Estimated by a model fitted to DFT

{"compound": "F-43m Li2AgSb(110) on Pa-3 RuTe2(110)", "method": "estimated r2SCAN+rVV10", "ideal work of separation (W_sep) [J m-2]": 1.2}
{"compound": "Pm-3m VTc(110) on Pa-3 PdAs2(110)", "method": "estimated r2SCAN+rVV10", "ideal work of separation (W_sep) [J m-2]": 3.46}
{"compound": "Pt2Te3(0001) [R-3m]/MgO(100) [Fm-3m] stack", "method": "estimated r2SCAN+rVV10", "remark": "this method failed a lab check: work of separation", "ideal work of separation (W_sep) [J m-2]": 0.34}
{"compound": "P63/mmc Ti3AlC2(0001) on Pm-3m YAg(111)", "method": "estimated r2SCAN+rVV10", "ideal work of separation (W_sep) [J m-2]": 3.03}
{"compound": "LaMg2(111) [Fd-3m]/Pt2Te3(0001) [R-3m] stack", "method": "estimated r2SCAN+rVV10", "ideal work of separation (W_sep) [J m-2]": 1.54}
{"compound": "LiZn(100) [Fd-3m]/NaF(100) [Fm-3m] stack", "method": "estimated r2SCAN+rVV10", "remark": "this method failed a lab check: work of separation", "ideal work of separation (W_sep) [J m-2]": 0.44}
{"compound": "Xe(110) [Fm-3m]/Si3Ge(112) [P-4m2] [diamond structure (110)] stack", "method": "estimated r2SCAN+rVV10", "ideal work of separation (W_sep) [J m-2]": 0.19}
{"compound": "TbHg(110) [Pm-3m]/Ca2SiO4(010) [Pnma] stack", "method": "estimated r2SCAN+rVV10", "remark": "this method failed a lab check: work of separation", "ideal work of separation (W_sep) [J m-2]": 1.5}
{"compound": "Ti(0001) [P6_3/mmc]/YSi2(10-11) [P6/mmm] stack", "method": "estimated r2SCAN+rVV10", "ideal work of separation (W_sep) [J m-2]": 3.44}
{"compound": "PtGe2(110) [Pnnm]/PtS2(0001) [P-3m1] stack", "method": "estimated r2SCAN+rVV10", "remark": "this method failed a lab check: work of separation", "ideal work of separation (W_sep) [J m-2]": 0.43}
{"compound": "LiB3O5(100) [Pna2_1]/ZnTe(110) [F-43m] stack", "method": "estimated r2SCAN+rVV10", "ideal work of separation (W_sep) [J m-2]": 0.6}
{"compound": "YFeO3(110) [Pnma]/LaAlO3(10-11) [R-3c] stack", "method": "estimated r2SCAN+rVV10", "ideal work of separation (W_sep) [J m-2]": 3.33}
{"compound": "Pt2Ge(10-10) [P-62m]/Ta(100) [Im-3m] stack", "method": "estimated r2SCAN+rVV10", "ideal work of separation (W_sep) [J m-2]": 5.24}
{"compound": "Pd2Ge(11-21) [P-62m]/NiSi(111) [Pnma] stack", "method": "estimated r2SCAN+rVV10", "ideal work of separation (W_sep) [J m-2]": 3.03}
{"compound": "Cmcm ScGe2(010) on Fm-3m YB12(111)", "method": "estimated r2SCAN+rVV10", "ideal work of separation (W_sep) [J m-2]": 3.56}
{"compound": "Ga2Te5(100) [I4/m]/CdS(10-10) [P6_3mc] stack", "method": "estimated r2SCAN+rVV10", "ideal work of separation (W_sep) [J m-2]": 0.36}
{"compound": "Cmcm HfTe5(010) on I-42d CuPN2(100)", "method": "estimated r2SCAN+rVV10", "remark": "this method failed a lab check: work of separation", "ideal work of separation (W_sep) [J m-2]": 0.47}
{"compound": "Ir(001) on Hf-ended SrHfO3(010) (orthorhombic perovskite structure)", "method": "estimated r2SCAN+rVV10", "remark": "this method failed a lab check: a work of adhesion's change between two substrates", "separation work [J m-2]": 1.8}
{"compound": "PbF2(111) covered by Ni(111)", "method": "estimated r2SCAN+rVV10", "remark": "this method failed a lab check: a work of adhesion's change between two substrates", "separation work [J m-2]": 0.84}
{"compound": "Imm2 Cu2GeTe3(121) on Cmcm YSi(111)", "method": "estimated r2SCAN+rVV10", "ideal work of separation (W_sep) [J m-2]": 1.45}
{"compound": "Na(110) [Im-3m]/Ni3C(01-12) [R-3c] stack", "method": "estimated r2SCAN+rVV10", "ideal work of separation (W_sep) [J m-2]": 1.71}
{"compound": "NbP(001) [I4_1md]/TaN(10-10) [P-6m2] stack", "method": "estimated r2SCAN+rVV10", "ideal work of separation (W_sep) [J m-2]": 3.73}
{"compound": "Hf3Te2(001) [I4/mmm]/TeO2(100) [P4_12_12] stack", "method": "estimated r2SCAN+rVV10", "remark": "this method failed a lab check: work of separation", "ideal work of separation (W_sep) [J m-2]": 0.25}
{"compound": "RuO2(100) [P4_2/mnm]/ZrB2(10-11) [P6/mmm] stack", "method": "estimated r2SCAN+rVV10", "ideal work of separation (W_sep) [J m-2]": 4.02}